Properties predicted by machine learning for known or invented materials

ML-hybrid DFT (HSE06) run on Sc2S3 in #70, H_i defect (remark: further charges may be stable) finished: transition level above valence band (+1/0) = 1.97 eV
ML-r²SCAN+rVV10 with HSE06 band edges run on ScSiSe3 in #148, Cl_Se defect (remark: further charges may be stable) finished: transition level above valence band (+1/0) = 1.89 eV
ML-r²SCAN with HSE06 band edges run on BaSrInO3Cl in #129, Cl_i defect (remark: further charges may be stable) finished: transition level above valence band (+1/0) = 0.93 eV
ML-r²SCAN with HSE06 band edges run on HgBe2Se3 in #78, Hg_Se defect (remark: further charges may be stable) finished: transition level above valence band (+1/0) = 1.61 eV
ML-r²SCAN with HSE06 band edges run on spinel Mg2SiO4, N_O defect (remark: further charges may be stable) finished: transition level above valence band (+1/0) = 1.88 eV
ML-r²SCAN with HSE06 band edges run on ordered CdGeAs0.5P1.5 in #5, Lu_Cd defect (remark: further charges may be stable) finished: transition level above valence band (+1/0) = 1.34 eV
ML-r²SCAN with HSE06 band edges run on ZnGa2SiAs4 in #121, Sb_Si defect (remark: further charges may be stable) finished: transition level above valence band (+1/0) = 1.31 eV
ML-r²SCAN with HSE06 band edges run on SrBe2Ge2O7 in #31, O_i defect (remark: further charges may be stable) finished: transition level above valence band (+1/0) = 1.38 eV
ML-r²SCAN+rVV10 with HSE06 band edges run on Ba3SbN in #194, La_Ba defect (remark: further charges may be stable) finished: transition level above valence band (+1/0) = 1.44 eV
ML-hybrid DFT (HSE06) run on Lu2Ti4Se11 in #15, Cu_i defect (remark: further charges may be stable) finished: transition level above valence band (+1/0) = 0.88 eV
ML-hybrid DFT (HSE06) run on ScNiBi in F-43m, Ca on Bi's site (remark: further charges may be stable) finished: transition level above valence band (+1/0) = 0.01 eV
ML-hybrid DFT (HSE06) run on ZnSnP2 in I-42d, Nb on Sn's site (remark: further charges may be stable) finished: transition level above valence band (+1/0) = 0.41 eV
ML-hybrid DFT (HSE06) run on TlTaS3 in Pnma, S vacancy (remark: further charges may be stable) finished: transition level above valence band (+1/0) = 1.10 eV
ML-DD-RSH-CAM run on NaTaWN4 in #6, V_W defect (remark: further charges may be stable) finished: transition level above valence band (+1/0) = 1.77 eV
ML-r²SCAN with HSE06 band edges run on Mg2Zn3SeS4 in I-4m2, Al on Mg's site (remark: further charges may be stable) finished: transition level above valence band (+1/0) = 3.46 eV
ML-r²SCAN with HSE06 band edges run on Na2BeB2O5 in C2/c, N on O's site (remark: further charges may be stable) finished: transition level above valence band (+1/0) = 0.31 eV
ML-r²SCAN with HSE06 band edges run on YSi2N3 in P6322, P on N's site (remark: further charges may be stable) finished: transition level above valence band (+1/0) = 0.32 eV
ML-hybrid DFT (HSE06) run on SrLa2Al2O7 in I4/mmm, Zr on La's site (remark: further charges may be stable) finished: transition level above valence band (+1/0) = 4.32 eV
ML-hybrid DFT (HSE06) run on ordered Cd0.2Zn0.8Te0.8S0.2 in #44, vanadium on the Zn site (remark: further charges may be stable) finished: transition level above valence band (+1/0) = 0.71 eV
ML-hybrid DFT (HSE06) run on ordered PbZr0.5Ti0.5O3 in #99, Cu_i defect (remark: further charges may be stable) finished: transition level above valence band (+1/0) = 2.99 eV
ML-hybrid DFT (HSE06) run on ordered Hf0.75Zr0.25S2 in #166, Br_S defect (remark: further charges may be stable) finished: transition level above valence band (+1/0) = 1.67 eV
ML-hybrid DFT (HSE06) run on KZn2(BO3)Cl2 in R32, S on Cl's site (remark: further charges may be stable) finished: transition level above valence band (+1/0) = 0.70 eV
ML-hybrid DFT (HSE06) run on YCuSe2 in #10, Se_Y defect (remark: further charges may be stable) finished: transition level above valence band (+1/0) = 0.37 eV
ML-r²SCAN with HSE06 band edges run on CaMnOSe in #36, Se_i defect (remark: further charges may be stable) finished: transition level above valence band (+1/0) = 0.62 eV